# Learned estimates of DFT results for materials that may not exist

ML-rev-vdW-DF2 run on PtTeSe [P213] finished: states at Fermi level = 0.433 per eV per atom
ML-r2SCAN + spin-orbit coupling run on C₁₂H₁₀S₄O₃ [P1̄, triclinic] finished: valence spin splitting = 0.00 meV